Estimates for ideal, clean interfaces

Cu (100)/Mg3Nb6O11 (11-20) junction
functional: surrogate r²SCAN+rVV10
remark: this method failed a lab check: work of separation
interfacial work of separation: 1.55 J/m²

Co2Si (100)/ZrN (100) junction
functional: surrogate r²SCAN+rVV10
interfacial work of separation: 4.15 J/m²